Estimates for ideal, clean interfaces

- barium zirconate (110) covered by lanthanum indate (100): surrogate r2SCAN+rVV10 separation work 2.75 J/m2